Approximate values from a learned model for materials that may not exist (not calculations)

Calculations on K2Rh3S4 in Fmmm with ML-r2SCAN yield an electron effective mass m* of 2.9 mₑ.
With ML-r2SCAN+rVV10, we obtain for the interface between TiAl (101) and rock salt-structured ZrN (110) (remark: this method failed a lab check) an interfacial cleavage energy of 3.36 J/m².
With ML-r2SCAN+rVV10, we obtain for the (0001) surface of TiAl2Se4 in R-3m a specific surface energy of 0.12 J/m².
With ML-r2SCAN, we obtain for the (110) surface of ZrVZn4 in P4/mmm a specific surface energy of 1.54 J/m².
With ML-r2SCAN, we obtain for BaNiP in P-6m2 an intrinsic resistivity at 300 K of 36.1 μΩ-cm.
With ML-r2SCAN, we obtain for amorphous Ta0.5Si0.27Y0.13Sc0.1O1.275N0.573 (remark: a learned potential made the glass) a formation energy per atom (ΔEf) of -2.44 eV/atom.
With ML-r2SCAN+U, we obtain for NaMgCl3 in Pnma (remark: without LO-TO splitting) a highest phonon wavenumber at q = 0 (without LO–TO splitting) of 331 cm⁻¹.
Calculations on Cu2CoSe4 in C2/m with ML-r2SCAN yield a bulk modulus B0 of 75 GPa.
With ML-r2SCAN and r2SCAN+rVV10, we obtain for CaZn2Sb2 in P-3m1 a static dielectric constant of 20.7.
Calculations on P63/mmc Ti2AlN(0001) on F-43m InSb(100) with ML-r2SCAN+rVV10 with HSE06 band edges (remark: this method failed a lab check) yield an n-type Schottky barrier of 0.00 eV.
With ML-r2SCAN+rVV10, we obtain for AgSb3Ge8S12 in Cm a bulk modulus B0 of 27.0 GPa.
With ML-r2SCAN+rVV10 with HSE06 band edges, we obtain for the graphite/phosphorene monolayer contact (remark: this method failed a lab check) an n-type Schottky barrier of 0.74 eV.